Estimated by a model fitted to DFT

- Pm-3m YbHg(110) on P6/mmm FeSn(0001): ML-predicted r2SCAN+rVV10 W_sep 2.09 J m-2
- BaTe(100) (Fm3̄m)/ZnO₂H₂(001) (P2₁2₁2₁): ML-predicted r2SCAN+rVV10 W_sep 1.18 J m-2
- NiSi₂(110) (Fm3̄m)/BAs(110) (F4̄3m): ML-predicted r2SCAN+rVV10 (remark: this method failed a lab check: work of separation) W_sep 1.88 J m-2
- Fe(110) on NbB(111) (CrB structure): ML-predicted r2SCAN+rVV10 (remark: this method has passed no lab check, and failed one on pairs that react) W_sep 4.55 J m-2
- Pd₁₃Te₃(111) (Fd3̄m)/Mg₃Sb₂(0001) (P3̄m1): ML-predicted r2SCAN+rVV10 (remark: this method failed a lab check: work of separation) W_sep 2.62 J m-2
- LaNbO₄(221̄) (C2/c)/MgGeO₃(111̄) (C2/c): ML-predicted r2SCAN+rVV10 W_sep 1.27 J m-2
- NiMnSb(111) (F4̄3m)/VN(100) (Fm3̄m): ML-predicted r2SCAN+rVV10 W_sep 2.59 J m-2
- RbHoS₂(0001) (R3̄m)/Nd₂O₃(0001) (P3̄m1): ML-predicted r2SCAN+rVV10 W_sep 0.19 J m-2